Surrogate-model predictions

cubic Pd<sub>3</sub>Sn (110)/cubic YNiBi (110) junction by surrogate r²SCAN+rVV10 (remark: this method failed a lab check: work of separation) → ideal work of separation 2.56 J/m^2
P213 PdGa(100) on R-3c LaAlO3(01-12) by surrogate r²SCAN+rVV10 (remark: this method failed a lab check: work of separation) → ideal work of separation 1 J/m^2
trigonal La<sub>2</sub>O<sub>3</sub> (01-11)/trigonal SnSe<sub>2</sub> (0001) junction by surrogate r²SCAN+rVV10 → ideal work of separation 0.47 J/m^2
rhombohedral BiI<sub>3</sub> (01-12)/tetragonal BaMoO<sub>4</sub> (001) junction by surrogate r²SCAN+rVV10 → ideal work of separation 0.35 J/m^2
cubic Co (111)/hexagonal Tl (10-10) junction by surrogate r²SCAN+rVV10 → ideal work of separation 2.04 J/m^2
I4/mcm Hf2Ge(112) on F-43m BeSe(110) by surrogate r²SCAN+rVV10 (remark: this method failed a lab check: work of separation) → ideal work of separation 1.47 J/m^2
orthorhombic FeP<sub>2</sub> (101)/orthorhombic Ba<sub>2</sub>PdF<sub>6</sub> (100) junction by surrogate r²SCAN+rVV10 → ideal work of separation 0.97 J/m^2
orthorhombic Cr<sub>3</sub>C (001)/cubic NdS (100) junction by surrogate r²SCAN+rVV10 → ideal work of separation 2.55 J/m^2
tetragonal Hf<sub>3</sub>Ge<sub>2</sub> (100)/monoclinic Lu<sub>2</sub>Si<sub>2</sub>O<sub>7</sub> (110) junction by surrogate r²SCAN+rVV10 (remark: this method failed a lab check: work of separation) → ideal work of separation 1.62 J/m^2
cubic CoAl (100)/rhombohedral Cs<sub>2</sub>O (0001) junction by surrogate r²SCAN+rVV10 (remark: this method failed a lab check: work of separation) → ideal work of separation 0.52 J/m^2
Fm-3m Cs2PtCl6(111) on P-3m1 CaCd2P2(0001) by surrogate r²SCAN+rVV10 → ideal work of separation 0.5 J/m^2
Fm-3m GdSb(100) on Fd-3m LuIr2(110) by surrogate r²SCAN+rVV10 → ideal work of separation 2.94 J/m^2
tetragonal Nb<sub>5</sub>Te<sub>4</sub> (110)/W (110) [Im-3m] junction by surrogate r²SCAN+rVV10 → ideal work of separation 2.38 J/m^2
monoclinic MoO<sub>2</sub> (100)/trigonal GaPO<sub>4</sub> (0001) junction by surrogate r²SCAN+rVV10 (remark: this method failed a lab check: work of separation) → ideal work of separation 2.05 J/m^2
P63/mmc Ta2GaC(0001) on Pnma ZrGe(001) by surrogate r²SCAN+rVV10 → ideal work of separation 3.87 J/m^2
Pm-3m ZrRh3(100) on Pbca ZnSb(100) by surrogate r²SCAN+rVV10 (remark: this method failed a lab check: work of separation) → ideal work of separation 3.08 J/m^2
tetragonal Sn (100)/hexagonal BN (0001) junction by surrogate r²SCAN+rVV10 (remark: this method failed a lab check: work of separation) → ideal work of separation 0.36 J/m^2
cubic Ni<sub>3</sub>Si (110)/orthorhombic Cu<sub>2</sub>GeTe<sub>3</sub> (010) junction by surrogate r²SCAN+rVV10 → ideal work of separation 2.42 J/m^2
orthorhombic CaTi<sub>2</sub>O<sub>4</sub> (001)/orthorhombic Ni<sub>2</sub>Ge (001) junction by surrogate r²SCAN+rVV10 → ideal work of separation 1.91 J/m^2
cubic HfW<sub>2</sub> (110)/W (110) [Im-3m] junction by surrogate r²SCAN+rVV10 → ideal work of separation 5.66 J/m^2
P21/m Nb2Se3(10-1) on Pnma LaInO3(001) by surrogate r²SCAN+rVV10 (remark: this method failed a lab check: work of separation) → ideal work of separation 0.79 J/m^2
I4/mmm In(110) on P63mc CdS(11-20) by surrogate r²SCAN+rVV10 (remark: this method failed a lab check: work of separation) → ideal work of separation 0.52 J/m^2
cubic NbN (100)/orthorhombic Pt<sub>2</sub>Ge<sub>3</sub> (100) junction by surrogate r²SCAN+rVV10 → ideal work of separation 1.87 J/m^2
orthorhombic Co<sub>2</sub>Si (100)/orthorhombic GeSe (001) junction by surrogate r²SCAN+rVV10 (remark: this method failed a lab check: work of separation) → ideal work of separation 2.51 J/m^2
cubic Cs (110)/tetragonal TaAs (101) junction by surrogate r²SCAN+rVV10 → ideal work of separation 1.28 J/m^2
cubic Al (111)/cubic ScSe (100) junction by surrogate r²SCAN+rVV10 → ideal work of separation 1.1 J/m^2
hexagonal SrAg<sub>5</sub> (0001)/cubic Ti<sub>3</sub>AlC (111) junction by surrogate r²SCAN+rVV10 → ideal work of separation 2.71 J/m^2
trigonal MgCl<sub>2</sub> (0001)/orthorhombic Ba<sub>2</sub>ZnAs<sub>2</sub> (110) junction by surrogate r²SCAN+rVV10 → ideal work of separation 0.23 J/m^2
orthorhombic MgB<sub>4</sub> (101)/cubic Na<sub>2</sub>Te (111) junction by surrogate r²SCAN+rVV10 → ideal work of separation 0.71 J/m^2
cubic HfB<sub>12</sub> (111)/trigonal Mg<sub>4</sub>Ta<sub>2</sub>O<sub>9</sub> (0001) junction by surrogate r²SCAN+rVV10 (remark: this method failed a lab check: work of separation) → ideal work of separation 0.94 J/m^2
cubic TaN (100)/orthorhombic YAlO<sub>3</sub> (001) junction by surrogate r²SCAN+rVV10 (remark: this method failed a lab check: work of separation) → ideal work of separation 1.48 J/m^2
orthorhombic Ag<sub>3</sub>Sn (100)/cubic GaSb (110) junction by surrogate r²SCAN+rVV10 (remark: this method failed a lab check: work of separation) → ideal work of separation 1.08 J/m^2